Estimates for ideal, clean interfaces

surrogate r²SCAN+rVV10 run on Pm-3m ThRh3(110) on I-42d CuInSe2(110) (remark: this method failed a lab check: work of separation) finished: separation work = 2.66 J/m^2
surrogate r²SCAN+rVV10 run on film of Sr2SnS4(100) on rhombohedral LaAlO3(11-20) finished: separation work = 0.75 J/m^2
surrogate r²SCAN+rVV10 run on Fd-3m LaNi2(100) on Pm-3m ScPd3(100) finished: separation work = 3.11 J/m^2
surrogate r²SCAN+rVV10 run on P63/mmc C(0001) on Cmcm TaB(010) finished: separation work = 1.66 J/m^2
surrogate r²SCAN+rVV10 run on P63/mmc Zn(0001) on Pm-3m AuZn(111) finished: separation work = 1.86 J/m^2
surrogate r²SCAN+rVV10 run on Ir(001) on N-ended Ta2N(11−21) (ε-Fe2N structure) (remark: this method has passed no lab check, and failed one on pairs that react) finished: ideal work of separation (W_sep) = 3.89 J/m^2
surrogate r²SCAN+rVV10 run on film of Cr5B3(001) on CrB4(101) finished: separation work = 5.69 J/m^2
surrogate r²SCAN+rVV10 run on film of Al(110) on SrHg(110) finished: separation work = 1.74 J/m^2
surrogate r²SCAN+rVV10 run on film of TbAs(100) on AuSn4(010) finished: separation work = 0.81 J/m^2
surrogate r²SCAN+rVV10 run on Fm-3m Rh(110) on P6/mmm BaAg5(10-10) finished: separation work = 2.74 J/m^2
surrogate r²SCAN+rVV10 run on ScB2(10−11)–Ru(0001) interface (remark: this method has passed no lab check, and failed one on pairs that react) finished: ideal work of separation (W_sep) = 4.17 J/m^2
surrogate r²SCAN+rVV10 run on film of HfSi(001) on hexagonal ZnS(0001)A [4H polytype] (remark: this method failed a lab check: work of separation) finished: separation work = 1.62 J/m^2